Estimates, from a fitted model

Re: ML-estimated bandgap of Dy₁.₉Sm₀.₁O₃
It's 5.07 eV.

Re: ML-estimated bandgap of SrLa₂O₄
It's 5.21 eV.

Re: ML-estimated bandgap of Ca₃ZnPtN₄ (Pnna)
It's 1.85 eV.

Re: ML-estimated bandgap of Sr₂NiTe₀.₀₅W₀.₉₅O₆
It's 3.11 eV.

Re: ML-estimated bandgap of Ca₀.₉₅Ba₀.₀₅Br₂
It's 6.02 eV.

Re: ML-estimated bandgap of PbCl₀.₀₂Br₁.₉₈
It's 3.62 eV.

Re: ML-estimated bandgap of Cd₃Si(BiSe₄)₂
It's 1.50 eV.

Re: ML-estimated bandgap of RbHgAuS2
It's 2.26 eV.

Re: ML-estimated bandgap of Ho3InO6
It's 4.56 eV.

Re: ML-estimated bandgap of MgSr₂TeO₆ (Fm-3m)
It's 4.31 eV.

Re: ML-estimated bandgap of Ga₂SiBaSe₆
It's 2.85 eV.

Re: ML-estimated bandgap of TeBr₂
It's 2.88 eV.

Re: ML-estimated bandgap of Nd0.16Bi1.84O3
It's 2.76 eV.

Re: ML-estimated bandgap of ZrAsBr
It's 0.97 eV.

Re: ML-estimated bandgap of Ga₂SnS₃
It's 1.73 eV.

Re: ML-estimated bandgap of HfS₁.₉₅O₀.₀₅
It's 2.20 eV.